Surrogate-model predictions

compound & functional & remark & work of separation [J/m²] \\
\hline
Cu3Au(111) on Sr2TiO4(001) (K2NiF4 structure) & ML-estimated r2SCAN+rVV10 & this method failed a lab check: a work of adhesion's change between two substrates & 0.9 \\
I4/mmm TaNi2(001) on R32 Ni3Se2(10-11) & ML-estimated r2SCAN+rVV10 & - & 2.6 \\
tetragonal Mn$_{2}$Au (001) on top of hexagonal Ti$_{2}$GaN (0001) & ML-estimated r2SCAN+rVV10 & - & 3.8 \\
Pm-3m HoHg(100) on Fm-3m ThP(100) & ML-estimated r2SCAN+rVV10 & - & 2 \\
Cmcm Y3Ge4(001) on Fm-3m Rh(100) & ML-estimated r2SCAN+rVV10 & - & 4 \\
P63/mmc Be(0001) on Cmcm YSi(111) & ML-estimated r2SCAN+rVV10 & - & 2.2 \\
cubic InTe (111) on top of rhombohedral SrCN$_{2}$ (01$\bar{1}$2) & ML-estimated r2SCAN+rVV10 & this method failed a lab check: work of separation & 0.3 \\
monoclinic CaGa$_{4}$O$_{7}$ (100) on top of monoclinic Ga$_{2}$O$_{3}$ (100) & ML-estimated r2SCAN+rVV10 & - & 1.4 \\